Machine-learning estimates, not calculations

crystal & theory & remark & work of separation [J/m²] \\
\hline
P6$_3$/mmc RhTe(10$\bar{1}$0)/Fd$\bar{3}$m Fe$_3$O$_4$(110) junction & ML-estimated r²SCAN+rVV10 & - & 1.9 \\
Pm$\bar{3}$m ScPt$_3$(110)/R$\bar{3}$m Sr$_2$NBr(10$\bar{1}$4) junction & ML-estimated r²SCAN+rVV10 & this method failed a lab check: work of separation & 2 \\
Na(110) on top of C49-structured TiSi$_2$(010) & ML-estimated r²SCAN+rVV10 & this method has passed no lab check, and failed one on pairs that react & 1.2 \\
F-43m InP(100) on P-3m1 SrMg2Bi2(0001) & ML-estimated r²SCAN+rVV10 & - & 1.2 \\